P2Se (space group Cm); ML-r²SCAN+rVV10; energy of formation 0.0 eV/atom